ThOsIn [P-62m], (11-21)-oriented surface
functional: ML-r2SCAN
surface energy per unit area: 1.2 J/m2

In7V4Se14 [P3], (11-20)-oriented surface
functional: ML-r2SCAN+rVV10
surface energy per unit area: 0.6 J/m2